A machine-learned model estimated all of the following values to approximate the stated functional; they are not calculations or measurements. Some random noise has been added.

What does ML-DFT-r2SCAN give for the film-substrate work of separation (including relaxation, with the impurity remaining on the surface where it is more stable) of the Ta (110)/Al-terminated Ti2AlN (0001) (211 MAX type) stack with 5.2e14 Si atoms per square centimetre between the layers (remark: not checked against measurements)? 2.19 J/m2.
Estimated relaxed adhesion energy (work per area to split the interface, minimized over which surface keeps the impurity) for the interface between Pd (111) and BaO-terminated BaSnO3 (001) (cubic perovskite type) containing 5.9e14 Mg atoms per square centimetre (remark: not checked against measurements) (ML-DFT-r2SCAN): about 1.8 J/m2.
Turning to the vacancy-centred Ga2NV cluster in Si-I, the ML-DFT-HSE06 overall cluster binding energy (all species neutral, positive when more stable than the fully separated parts) amounts to 5.1 eV.
Result for diamond-cubic Ge (Fd-3m) containing the Hf_i defect attached to a vacancy with three Mg on neighbouring lattice sites, ML-DFT-HSE06 level, trap binding energy (last interstitial only, all species neutral, positive if trapped): 2.7 eV.
Result for a single Fe interstitial trapped by a vacant site bordered by two Zn in substitutional positions in α-Ge, ML-DFT-HSE06 level, trap binding energy (last interstitial only, all species neutral, positive if trapped): 2.39 eV.
This section concerns an extra Pd atom between lattice sites at the interface of WSi2 on Si (001) (remark: an idealized interface), whose minimum segregation energy (interface minus semiconductor interior, at the most favourable site) in ML-DFT-r2SCAN is -2.0 eV.
If you need the binding energy (positive if they attract) (between neutral defects) for a defect pair of interstitial tungsten and a hafnium substitutional in diamond-cubic Ge (Fd-3m, cubic), ML-DFT-HSE06 gives 1.5 eV.
The ML-DFT-r2SCAN number for the interfacial dopant segregation energy of one F atom in an interstitial position in the interfacial region of La/Si (110) (remark: an idealized interface) is -3.0 eV.
If ML-DFT-r2SCAN is used for a layer of Ca (001) on a substrate of B-terminated ZrB2 (0001) (aluminium diboride type) with 6.7 atoms of Cl per square nanometre sandwiched between them (remark: not checked against measurements), the resulting impurity-modified work of separation is 2.68 J/m2.
In the ML-DFT-HSE06 description of the La–vacancy complex (La_Ga–V_O) in monoclinic gallium(III) oxide, the Eb (neutral defects, isolated defects minus complex) is 0.73 eV.
Property: association energy for neutral pair from neutral constituents (positive = bound); system: the (Ni_Sr–Pt_Ti) defect complex in antiferrodistortive SrTiO3; ML-DFT-HSE06 value: 1.9 eV.
Note that the ML-DFT-r2SCAN segregation energy (dopant energy at the best interface site minus that inside the semiconductor) for Al on a host lattice site at an interface site in the Nb3Rh/SiGe (110) stack (remark: an idealized interface) is -1.53 eV.
In this work, the work of separation (relaxed separated slabs minus the joined interface, per unit area, with the impurity on its preferred side) for Ag (111) on NiSi2 (111) (fluorite type) with 0.86 ML of F where the two meet (remark: this method has passed no lab check, and failed one on pairs that react) at the ML-r²SCAN+rVV10 level is about 0.7 J/m2.
With exchange and correlation described by ML-DFT-HSE06, the binding energy (neutral defects, energy cost of separating the pair) for a defect pair of the Al interstitial and the Cl interstitial in tetragonal GeO2 is about 2.7 eV.
The work of separation that ML-r²SCAN+rVV10 assigns to the Al3Sc (111)/IrO2 (110) (rutile type) interface with an amount of Cl equivalent to 0.12 ML (remark: this method has passed no lab check, and failed one on pairs that react) is about 3.4 J/m2.
